Predictions of a model fitted to DFT for materials that may not exist (not calculations).

When Ti2CrGa15 in P4bm is calculated with ML-DFT-r2SCAN, the predicted band gap with spin-orbit coupling is 0.00 eV.
When ordered Sr0.5Ca0.5Te in R-3m is calculated with ML-DFT-HSE06, the predicted band gap with spin-orbit coupling is 2.05 eV.
We ran ML-DFT-r2SCAN on IrMg2Tl in Fm-3m and found that its predicted band gap with spin-orbit coupling is 0.00 eV.
When Ti28Al7V2Cu2Ag2 in Cm is calculated with ML-DFT-r2SCAN, the predicted band gap with spin-orbit coupling is 0.00 eV.
We ran ML-DFT-r2SCAN on NbSiBi in P4/nmm and found that its predicted band gap with spin-orbit coupling is 0.00 eV.
When TaNiSi in Pnma is calculated with ML-DFT-r2SCAN, the predicted band gap with spin-orbit coupling is 0.00 eV.
We ran ML-DFT-r2SCAN on KGd2H2S2 in P222_1 and found that its predicted band gap with spin-orbit coupling is 0.03 eV.
When CaBi in Fm-3m is calculated with ML-r2SCAN+rVV10, the predicted band gap with spin-orbit coupling is 0.00 eV.
We ran ML-DFT-HSE06 on Cs5H4F in R-3m and found that its predicted band gap with spin-orbit coupling is 3.49 eV.
When CuSbPF12 in P2/c is calculated with ML-DFT-HSE06, the predicted band gap with spin-orbit coupling is 4.67 eV.
When Zr2IrAg in P2_1/m is calculated with ML-DFT-r2SCAN, the predicted band gap with spin-orbit coupling is 0.00 eV.
We ran ML-DFT-r2SCAN on DyIr3Hf2 in P6/mmm (remark: 4f levels left out) and found that its predicted band gap with spin-orbit coupling is 0.00 eV.
We ran ML-DFT-r2SCAN on TiGe2Ir in Pbcm and found that its predicted band gap with spin-orbit coupling is 0.00 eV.
When HfMn5 in Cmmm is calculated with ML-DFT-r2SCAN, the predicted band gap with spin-orbit coupling is 0.00 eV.
When Ta4Zn3GaPd12 in R3 is calculated with ML-DFT-r2SCAN, the predicted band gap with spin-orbit coupling is 0.00 eV.
When LaIr2Ga5 in Pm-3m is calculated with ML-DFT-r2SCAN, the predicted band gap with spin-orbit coupling is 0.00 eV.
When Zr6PdZn2 in P-62m is calculated with ML-DFT-r2SCAN, the predicted band gap with spin-orbit coupling is 0.00 eV.
When CsTiTaO5 in Pnma is calculated with ML-DFT-r2SCAN, the predicted band gap with spin-orbit coupling is 3.75 eV.
We ran ML-DFT-r2SCAN on Nb5O7 in Cmmm and found that its predicted band gap with spin-orbit coupling is 0.01 eV.
When KCa3VSe5O21 in Cm is calculated with ML-DFT-HSE06, the predicted band gap with spin-orbit coupling is 4.07 eV.
When YPt2Ti in Fm-3m is calculated with ML-DFT-r2SCAN, the predicted band gap with spin-orbit coupling is 0.00 eV.
We ran ML-DFT-HSE06 on Y2SnBr8 in C2/m and found that its predicted band gap with spin-orbit coupling is 3.30 eV.
When RbAuThTe3 in Cmcm is calculated with ML-DFT-HSE06, the predicted band gap with spin-orbit coupling is 1.44 eV.
We ran ML-DFT-r2SCAN on SrPtCuSb2 in P4/nmm and found that its predicted band gap with spin-orbit coupling is 0.00 eV.
We ran ML-DFT-HSE06 on Mg2AlSbO6 in C2/c and found that its predicted band gap with spin-orbit coupling is 4.68 eV.
When AgGaGeSe4 in I-4 is calculated with ML-DFT-HSE06, the predicted band gap with spin-orbit coupling is 2.12 eV.
When BaMgTe2 in P6_3/mmc is calculated with ML-DFT-HSE06, the predicted band gap with spin-orbit coupling is 1.78 eV.
We ran ML-DFT-HSE06 on C15H14CuIN6O2 in P-1 and found that its predicted band gap with spin-orbit coupling is 2.39 eV.
When ordered MgHf0.5Zr0.5O3 in R3 is calculated with ML-r2SCANh, the predicted band gap with spin-orbit coupling is 6.26 eV.
When Sc3B2Au in P4/mmm is calculated with ML-DFT-r2SCAN, the predicted band gap with spin-orbit coupling is 0.00 eV.
When ScFeSn3 in Cmmm is calculated with ML-DFT-r2SCAN, the predicted band gap with spin-orbit coupling is 0.00 eV.
When LaCuTeS in P2_1/c is calculated with ML-DFT-HSE06, the predicted band gap with spin-orbit coupling is 0.88 eV.